Properties predicted by machine learning for possibly hypothetical materials:

HgAlSe2 [Pmc21], (110) surface, from the bulk band edges
functional: ML-HSE06
ionisation energy: 5.92 eV

TiV5(PO4)6(10-14) [No. 146], from the bulk band edges
functional: ML-r²SCAN+U
ionisation energy: 5.47 eV

TeO3(100) [No. 130], from the bulk band edges
functional: ML-HSE06
ionisation energy: 10.80 eV

KNaPbO4(10-12) [No. 164], from the bulk band edges
functional: ML-r²SCAN
ionisation energy: 5.74 eV

ZnMg2Te3(010) [No. 9], from the bulk band edges
functional: ML-r²SCAN
ionisation energy: 5.90 eV

GaSe2(10-1) [No. 12], from the bulk band edges
functional: ML-HSE06
ionisation energy: 5.72 eV

Rb2Ra2Mn3TeO12(11-22) [No. 164], from the bulk band edges
functional: ML-HSE06
ionisation energy: 6.13 eV

Ba2(SO4)2·H2O [P1], (021) surface, from the bulk band edges
functional: ML-HSE06
ionisation energy: 7.95 eV

BeP3NO7(010) [No. 12], from the bulk band edges
functional: ML-r²SCAN
ionisation energy: 8.79 eV

Sm2In4Te2Se4O3(20-1) [No. 6], from the bulk band edges
functional: ML-r²SCAN
remark: 4f levels left out
ionisation energy: 5.63 eV

AgPS2(10-14) [No. 166], from the bulk band edges
functional: ML-r²SCAN
ionisation energy: 4.90 eV

BaInGaF6(11-20) [No. 156], from the bulk band edges
functional: ML-HSE06
ionisation energy: 6.36 eV